Crystal & Symmetry & Case & Method & Remark & Result \\
\hline
Cu2La2O5 & C2/m, No. 12 & - & ML-DFT (r2SCAN) & without LO-TO splitting & ω_max(Γ) 595 1/cm \\
cubic BaSe(100)/fcc Pd(100) interface & - & - & ML-r2SCAN+rVV10 & this method failed a lab check & W_sep 1.68 J m⁻² \\
Pt6TiY & P4/mmm, No. 123 & - & ML-DFT (r2SCAN) & - & heat of formation -1.01 eV per atom \\
Au in Cu at 400 K & - & - & ML-DFT (r2SCAN) & - & free energy of grain boundary segregation -0.34 eV \\
PdHfRh2 (112) & I4/mmm, No. 139 & - & an ML model of the study of adsorption in HSE06 (starting from r2SCAN's structures) & - & HSE06-calculated hydrogen adsorption energy ΔE_H -0.93 eV \\
a-Hf0.57Ga0.22Si0.21O1.89 & - & - & ML-r2SCAN with HSE06's shift & a learned potential made the glass; this method failed a lab check & predicted optical gap E_opt from Tauc extrapolation 5.52 eV \\
Cr5Al2B2S3 & P1, No. 1 & - & ML-DFT (PBEsol) & - & heat of formation -0.48 eV per atom \\
Ga2BeSiN4 (102) & I-42m, No. 121 & from the bulk band edges & ML-hybrid DFT (HSE06) & - & E_vac − E_VBM 7.05 eV \\
MgSnP2O8 & C2/m, No. 12 & - & ML-DFT (r2SCAN) & - & static k value 7.9 \\
Zn4RbSbTe3O16 & P-1, No. 2 & - & ML-DFT (PBEsol) & - & predicted band gap 1.35 eV \\
BaNi4As3 & P4/mmm & - & ML-DFT (r2SCAN) & - & heat of formation -0.54 eV per atom \\
junction between GaAs and In0.125Al0.875As0.125Sb0.875, (001) orientation, at the in-plane lattice constant of In0.75Al0.25As & - & - & ML-HSE06 + SOC & this method failed a lab check & band offset CBM(In0.125Al0.875As0.125Sb0.875) − CBM(GaAs) 0.90 eV \\